# Output of a DFT surrogate for real and hypothetical materials

GaInCaO₄ (space group Pnma); ML-r2SCAN meta-GGA; energy of formation: -2.4 eV/atom